Surrogate-model predictions

compound	space group	system	method	result
monoclinic HfO2	P21/c	Ca on Hf's site next to interstitial C	estimated hybrid DFT (HSE06)	association energy for Ca_Hf (q = -2) + C_i (q = -2) ⇌ (Ca_Hf–C_i) (q = -4) (energy released on pairing) -0.54 eV
diamond cubic Si	Fd-3m	Ag on Si's site next to Au on Si's site	ML-hybrid DFT (HSE06)	association energy for Ag_Si (q = 0) + Au_Si (q = -1) ⇌ (Ag_Si–Au_Si) (q = -1) (energy released on pairing) 1.71 eV
zinc-blende SiGe	-	Ag–B defect pair (AgSi–BSi), alloy in an ordered configuration	ML-hybrid DFT (HSE06)	association energy for Ag_Si (q = -1) + B_Si (q = -1) ⇌ (Ag_Si–B_Si) (q = -2) (energy released on pairing) -0.06 eV
zinc-blende InP	F-43m	Zn on In's site next to interstitial Cu	ML-predicted hybrid DFT (HSE06)	association energy for EF at midgap (energy released on pairing) 0.52 eV
rutile titanium dioxide	-	As–Si defect pair (AsO–SiTi)	estimated hybrid DFT (HSE06)	association energy for EF at midgap (energy released on pairing) 1.09 eV
CuAu-I ordered InGaAs2	-	F–Cl defect pair (F_As–Cl_i), alloy in an ordered configuration	ML-estimated hybrid DFT (HSE06)	association energy for F_As (q = +2) + Cl_i (q = -1) ⇌ (F_As–Cl_i) (q = +1) (energy released on pairing) 2 eV
InGaZnO4	P2/m	B on Zn's site next to Sc on In's site, an ordered alloy	ML-hybrid DFT (HSE06)	association energy for EF at the VBM (energy released on pairing) 0.05 eV
zinc-blende cadmium telluride	No. 216	K–vacancy defect pair (KCd–VTe)	ML-estimated hybrid DFT (HSE06)	association energy for neutral pair from neutral constituents (energy released on pairing) 1.89 eV
BN	F-43m	Mg on B's site next to interstitial C	ML-estimated hybrid DFT (HSE06)	association energy for Mg_B (q = -1) + C_i (q = -1) ⇌ (Mg_B–C_i) (q = -2) (energy released on pairing) 0.44 eV
β-silicon nitride	No. 176	Sn–Na defect pair (Sn_Si–Na_i)	estimated hybrid DFT (HSE06)	association energy for EF at the VBM (energy released on pairing) 0.14 eV
alpha-quartz silica	-	Mg–Na defect pair (Mg_Si–Na_i)	ML-predicted hybrid DFT (HSE06)	association energy for EF at the CBM (energy released on pairing) 0.59 eV
zircon-type ZrSiO4	-	C–Li defect pair (C_O–Li_i)	ML-hybrid DFT (HSE06)	association energy for C_O (q = -1) + Li_i (q = +1) ⇌ (C_O–Li_i) (q = 0) (energy released on pairing) 0.97 eV
α-Al2O3	R-3c	Be on Al's site next to Mg on Al's site	surrogate hybrid DFT (HSE06)	association energy for neutral pair from neutral constituents (energy released on pairing) 0.88 eV
hafnon (hafnium silicate)	-	Ag–Re defect pair (AgHf–ReSi)	estimated hybrid DFT (HSE06)	association energy for Ag_Hf (q = -3) + Re_Si (q = -1) ⇌ (Ag_Hf–Re_Si) (q = -4) (energy released on pairing) -0.47 eV
rhombohedral lanthanum aluminate	No. 167	Ti–vacancy defect pair (TiAl–VLa)	surrogate hybrid DFT (HSE06)	association energy for Ti_Al (q = 0) + V_La (q = -3) ⇌ (Ti_Al–V_La) (q = -3) (energy released on pairing) 0.07 eV
4H-silicon carbide	-	Mo–Zn defect pair (MoC–ZnSi)	ML-estimated hybrid DFT (HSE06)	association energy for neutral pair from neutral constituents (energy released on pairing) 5.2 eV